Estimated by a model fitted to DFT

1. HfB2 (0001) (P6/mmm) on top of Pd13Te3 (111) (Fd-3m): surrogate r2SCAN+rVV10 work of separation 4.83 J/m²
2. MoC (10-10) (P-6m2) on top of Ca3WO6 (001) (P2_1/c): surrogate r2SCAN+rVV10 (remark: this method failed a lab check: work of separation) work of separation 1.73 J/m²
3. I4/mcm Zr2Si(211) on I4/mcm Ir3Si(110): surrogate r2SCAN+rVV10 work of separation 5.87 J/m²
4. BiOCl (001) (P4/nmm) on top of Li3Sb (110) (Fm-3m): surrogate r2SCAN+rVV10 work of separation 0.46 J/m²